BiInSrBa$_{2}$Se$_{6}$ in R$\bar{3}$c, no. 167 was studied in ML-r²SCAN+rVV10, where its highest LO phonon frequency at Γ equals 217 cm-1.
FrF in Fm$\bar{3}$m, no. 225 (calculated at 300 K) was studied in ML-r²SCAN, where its thermal-conductivity-weighted median phonon group velocity equals 1.48 km/s.
Within ML-r²SCAN, AlPt$_{2}$Mg in P4/mmm, no. 123 is found to have a VLT (10 nm film) of 31.6 %.
Within ML-r²SCAN+rVV10, Ge$_{0.29}$Sb$_{0.31}$Se$_{0.4}$ glass (remark: a learned potential made the glass) is found to have a CN_avg of 3.0.
Within ML-r²SCAN, In$_{2}$TeSe in P$\bar{6}$m2, no. 187 is found to have a vibrational contribution to the free energy at 50 K of 19.8 meV/atom.
Within ML-r²SCAN, Ho$_{5}$PbTe$_{5}$ in Amm2, no. 38 is found to have a T$_{D}$ derived from the average phonon frequency of 185 K.
Within ML-r²SCAN+U and PBEsol+U, NiCu$_{5}$Tl$_{2}$GeO$_{10}$ in P$\bar{1}$, no. 2 is found to have a frequency ω of the strongest infrared-active mode of 494 cm-1.
Tl$_{5}$La$_{2}$Na$_{5}$S$_{8}$ in I$\bar{4}$m2, no. 119 was studied in ML-HSE06, where its bandgap calculated with spin–orbit coupling (SOC) equals 1.68 eV.
Cs$_{3}$AsS$_{4}$ in Pnma, no. 62 was studied in ML-r²SCAN+rVV10, where its electron effective mass along the c axis equals 1.31 m_e.
Tb7RhI12 in #148 was studied in ML-r²SCAN+SOC, where its energy separation of the spin-split valence bands equals 0.00 meV.
Within ML-r²SCAN, Vac$_{\mathrm{Nb}}^{0}$ in FeNb$_{2}$ in P4$_{2}$/mnm, no. 136 (μ_Nb at the Nb-rich limit) is found to have a ΔM$_{tot}$ of 0.55 μ_B.
Within ML-HSE06, LiBe2AlW2O10 in P2/c is found to have a bandgap calculated with spin–orbit coupling (SOC) of 4.67 eV.
Within ML-r²SCAN, BiY$_{3}$O$_{6}$ in Cmc2$_{1}$, no. 36 is found to have a net magnetic moment μ of 0.001 μB/atom.
Within ML-r²SCAN+rVV10, C$_{6}$O$_{8}$I$_{2}$P$_{2}$Pd in P2/c, no. 13 is found to have an energy separation to the next conduction band of 0.02 eV.
La$_{2}$GeO$_{4}$I$_{2}$ in P$\bar{1}$, no. 2 was studied in ML-r²SCAN+rVV10, where its 13 component of the elastic stiffness tensor in Voigt notation equals 20 GPa.
RuLiF$_{6}$ in R$\bar{3}$, no. 148 was studied in ML-HSE06, where its reflectivity below the band gap equals 0.0503.